Si0.46875Ge0.5Sn0.03125/Zn0.1875Mg0.8125S on GaAs(001) was studied in ML-HSE06 with spin–orbit coupling (remark: this method failed a lab check), where its CBO (Zn0.1875Mg0.8125S − Si0.46875Ge0.5Sn0.03125) equals 0.43 eV.

amorphous Ge21Te79 was studied in ML-HSE06 (remark: a learned potential made the glass), where its predicted band gap (tail states excluded) equals 1.24 eV.

ScAuCuSi2 (I-4m2) was studied in ML-r²SCAN, where its ω_p equals 4.49 eV.

Within ML-r²SCAN+rVV10, single-layer MoSSe (S side down) contacted by ZrSiSe is found to have an unrelaxed work of separation W_sep of 0.30 J/m2.

Within ML-r²SCAN+rVV10, the (01-11) face of Cr10Cu3As10Ir2 (P-3) is found to have a work function of 4.67 eV.

a Ca contact on InGaAs2(110) was studied in ML-r²SCAN, where its interfacial energy γ equals -3.39 J/m2.

Zr2CuPd3 (Fmm2) was studied in ML-r²SCAN+rVV10, where its predicted VBM–CBM gap equals 0.00 eV.

Within ML-r²SCAN+U on a learned potential's paths, Ti migration by the vacancy mechanism in Sr3MnTiO7 (I4mm) (charge: 2, path: the easiest) is found to have a migration energy barrier of 2.97 eV.

Within ML-r²SCAN with hybrid band edges, Hf0.9Tm0.1O1.95/GaN (remark: a learned potential made the glass; this method failed a lab check; 4f levels left out) is found to have a CBO (Hf0.9Tm0.1O1.95 − GaN) of 1.86 eV.

Within ML-r²SCAN with HSE06 band edges, NbAl3 on AlSb(110) (remark: this method failed a lab check) is found to have an E_c − E_F at the interface of 0.86 eV.

Within ML-HSE06, MgPdP (P63/mmc) is found to have a predicted VBM–CBM gap of 0.00 eV.

The dilute limit of Ta doping in Pd (palladium) (Fm-3m) was studied in ML-r²SCAN, where its E_sol relative to the pure solute element equals -2.93 eV.

The In–Te exchange defect in In5P3Te3 (Cm) (charge: 0) was studied in ML-r²SCAN+rVV10, where its energy required to interchange two atoms on nearby lattice sites equals 2.27 eV.

Within ML-r²SCAN+rVV10, C11H12Br2N2OS (P-1) is found to have a conduction-band effective mass of 5.6 m0.

rhombohedral Ti2O3(0001) on top of wolframite-type ZnWO4(010) was studied in ML-r²SCAN+rVV10 (remark: this method failed a lab check), where its work of separation equals 1.97 J/m2.

ScZrAg (C2/m) was studied in ML-r²SCAN, where its predicted VBM–CBM gap equals 0.00 eV.